Values estimated by a neural network for possibly hypothetical materials (not first-principles results).

According to ML-r2SCAN with HSE06 band edges, Hf5Si3/GaN(000-1) (remark: this method failed a lab check) has an n-type Schottky barrier height of 0.7 eV.